Estimated by a model fitted to DFT

* monoclinic ZrO2 (space group P21/c), nearest-neighbor pair of a Cr interstitial and Ta substituting for Zr: ML-predicted HSE06 binding energy for Ta_Zr(+1) + Cr_i(0) → Ta_Zr–Cr_i(+1) 0.26 eV
* monoclinic HfO2 (space group P21/c), N_O-Sc_Hf pair: ML-estimated HSE06 energy released by the reaction N_O(+3) + Sc_Hf(-1) → N_O–Sc_Hf(+2) 1.29 eV
* cassiterite (SnO2), extra C atom between lattice sites and the H_i defect on neighbouring sites: estimated HSE06 neutral complex dissociation energy 1.07 eV
* bixbyite In2O3 (space group Ia-3), complex of a single La atom replacing In and Sn substituting for In at nearest-neighbour separation: estimated HSE06 neutral binding energy 0.07 eV
* zircon-type ZrSiO4, As substituting for Si next to a C atom at an interstitial site: ML-estimated HSE06 binding energy (positive if they attract) (As_Si(-1) + C_i(0) → As_Si–C_i(-1)) 1.76 eV
* wurtzite AlN, nearest-neighbour pair of Ba at a site normally held by Al and an interstitial Al atom: estimated HSE06 energy released by the reaction Ba_Al(-1) + Al_i(+1) → Ba_Al–Al_i(0) 1.27 eV
* 4H-SiC (space group P63mc), N_C-Na_i pair: estimated HSE06 binding energy of the complex formed via N_C(+1) + Na_i(+1) + 2 e⁻ → N_C–Na_i(0) 0.45 eV
* θ-Al2O3, fluorine atom occupying an oxygen site paired with a Sn_Al substitution: ML-estimated HSE06 defect-pair binding energy for F_O(+1) + Sn_Al(+1) → F_O–Sn_Al(+2) -0.76 eV
* zinc-blende InP, B on In's site next to interstitial Cu: surrogate HSE06 neutral-state association energy 0.19 eV
* wurtzite ZnO, Ca on Zn's site next to Sn on Zn's site: surrogate HSE06 energy gain upon Ca_Zn(0) + Sn_Zn(+1) → Ca_Zn–Sn_Zn(+1) 0.03 eV
* wurtzite GaN, C in place of one N atom paired with a Sr atom occupying a Ga site: ML-HSE06 stabilization energy of the pair in C_N(0) + Sr_Ga(0) → C_N–Sr_Ga(0) 0.84 eV
* wurtzite BeO (space group P63mc), nearest-neighbour pair of the Zr-on-Be substitution and the Na_Be substitutional defect: ML-HSE06 fixed-charge binding energy for Na_Be(-1) + Zr_Be(+1) → Na_Be–Zr_Be(0) 0.91 eV
* zinc-blende GaAs, complex of Ag replacing a Ga atom and a C_As substitution: ML-predicted HSE06 binding energy (positive if they attract) (between neutral defects) 0.02 eV
* hexagonal BN, Si replacing a B atom paired with a Ti atom occupying a B site: ML-predicted HSE06 binding energy with the Fermi level at the conduction band's bottom 0.58 eV
* α-quartz SiO2, interstitial K beside a Be atom occupying a Si site: ML-predicted HSE06 association energy for Be_Si(0) + K_i(+1) → Be_Si–K_i(+1) 1.2 eV
* HfZrO4 (space group Pc), Re on Hf's site next to Sc on Hf's site, an ordered alloy: ML-predicted HSE06 complex binding energy for total charge -4 -0.29 eV